Ni3Ga/a-Al2O3 interface, with 4.5 O/nm² at the interface / ML-DFT-r2SCAN (remark: a learned potential made the glass) / unrelaxed work of separation: 2.20 J/m2
Pt3Be on amorphous SiO2 / ML-DFT-r2SCAN (remark: a learned potential made the glass) / unrelaxed work of separation: 0.64 J/m2
crystalline Hf3Nb/a-Al2O3 interface, with 7 O/nm² at the interface / ML-DFT-r2SCAN (remark: a learned potential made the glass) / unrelaxed work of separation: 2.32 J/m2
Tl3Zr on amorphous Al2O3 / ML-DFT-r2SCAN (remark: a learned potential made the glass) / unrelaxed work of separation: 0.54 J/m2
Mn/a-Al2O3 interface, with 7 O/nm² at the interface / ML-DFT-r2SCAN (remark: a learned potential made the glass) / unrelaxed work of separation: 1.89 J/m2
Mn3Al/a-Al2O3 interface / ML-DFT-r2SCAN (remark: a learned potential made the glass) / unrelaxed work of separation: 1.63 J/m2
crystalline InTi/a-Al2O3 interface, with 7 O/nm² at the interface / ML-DFT-r2SCAN (remark: a learned potential made the glass) / unrelaxed work of separation: 2.43 J/m2
AuW/a-HfO2 interface / ML-DFT-r2SCAN (remark: a learned potential made the glass) / unrelaxed work of separation: 1.05 J/m2
crystalline Pt3Ru/a-ZrO2 interface, with 7 O/nm² at the interface / ML-DFT-r2SCAN (remark: a learned potential made the glass) / unrelaxed work of separation: 1.90 J/m2
LuRe on amorphous HfO2 / ML-DFT-r2SCAN (remark: a learned potential made the glass) / unrelaxed work of separation: 3.60 J/m2
RePt on amorphous SiO2 / ML-DFT-r2SCAN (remark: a learned potential made the glass) / unrelaxed work of separation: 0.55 J/m2
PdCa/a-HfSiO4 interface / ML-DFT-r2SCAN (remark: a learned potential made the glass) / unrelaxed work of separation: 1.95 J/m2
Pd3Be/a-Al2O3 interface, with 7 O/nm² at the interface / ML-DFT-r2SCAN (remark: a learned potential made the glass) / unrelaxed work of separation: 2.75 J/m2
Ag3Hf on amorphous Al2O3 / ML-DFT-r2SCAN (remark: a learned potential made the glass) / unrelaxed work of separation: 1.01 J/m2
crystalline MoScN2/a-Al2O3 interface, with 2 O/nm² at the interface / ML-DFT-r2SCAN (remark: a learned potential made the glass) / unrelaxed work of separation: 3.16 J/m2
BaCr/a-HfSiO4 interface, with 2 O/nm² at the interface / ML-DFT-r2SCAN (remark: a learned potential made the glass) / unrelaxed work of separation: 2.26 J/m2
PtSr/a-HfSiO4 interface / ML-DFT-r2SCAN (remark: a learned potential made the glass) / unrelaxed work of separation: 1.74 J/m2
Al3Ca/a-ZrO2 interface, with 4.5 O/nm² at the interface / ML-DFT-r2SCAN (remark: a learned potential made the glass) / unrelaxed work of separation: 2.95 J/m2
Al3Re/a-Al2O3 interface / ML-DFT-r2SCAN (remark: a learned potential made the glass) / unrelaxed work of separation: 1.72 J/m2
crystalline Hf3WN4/a-Al2O3 interface, with 2 O/nm² at the interface / ML-DFT-r2SCAN (remark: a learned potential made the glass) / unrelaxed work of separation: 3.74 J/m2
Zn3Sb/a-HfSiO4 interface / ML-DFT-r2SCAN (remark: a learned potential made the glass) / unrelaxed work of separation: 0.44 J/m2
crystalline Nb3TaC4/a-HfSiO4 interface / ML-DFT-r2SCAN (remark: a learned potential made the glass) / unrelaxed work of separation: 1.09 J/m2
Al3W/a-HfO2 interface, with 2 O/nm² at the interface / ML-DFT-r2SCAN (remark: a learned potential made the glass) / unrelaxed work of separation: 2.50 J/m2
Pd3Zr/a-Al2O3 interface, with 2 O/nm² at the interface / ML-DFT-r2SCAN (remark: a learned potential made the glass) / unrelaxed work of separation: 2.58 J/m2
W3Pb/a-HfO2 interface / ML-DFT-r2SCAN (remark: a learned potential made the glass) / unrelaxed work of separation: 0.52 J/m2
crystalline VWC2/a-ZrO2 interface / ML-DFT-r2SCAN (remark: a learned potential made the glass) / unrelaxed work of separation: 1.43 J/m2
MgW/a-HfO2 interface / ML-DFT-r2SCAN (remark: a learned potential made the glass) / unrelaxed work of separation: 2.02 J/m2
crystalline MoSc/a-HfO2 interface / ML-DFT-r2SCAN (remark: a learned potential made the glass) / unrelaxed work of separation: 4.08 J/m2
crystalline CoC/a-HfO2 interface, with 4.5 O/nm² at the interface / ML-DFT-r2SCAN (remark: a learned potential made the glass) / unrelaxed work of separation: 2.88 J/m2
crystalline VW on amorphous HfO2 / ML-DFT-r2SCAN (remark: a learned potential made the glass) / unrelaxed work of separation: 3.23 J/m2
crystalline Ta3ZrN4 on amorphous HfSiO4 / ML-DFT-r2SCAN (remark: a learned potential made the glass) / unrelaxed work of separation: 0.70 J/m2
ZnPb/a-Al2O3 interface / ML-DFT-r2SCAN (remark: a learned potential made the glass) / unrelaxed work of separation: 0.32 J/m2